Learned estimates of DFT results for materials that may not exist

crystalline Ir₃NbC₄ gate on a-ZrO₂ by ML-r²SCAN (remark: a learned potential made the glass; this method failed a lab check) -> effective workfunction Φ_eff 4.38 eV
Ag₃AlGe₂ (space group Cmmm, #65) by ML-r²SCAN -> ΔH_f 0.16 eV per atom
NaTl₈LaTe₆ (space group I4/m, #87) by ML-r2SCAN+rVV10 -> compression modulus 28.0 GPa
K₂BeI₄ (space group Pnma, #62) by ML-r2SCAN+rVV10 -> ΔH_f -1.28 eV per atom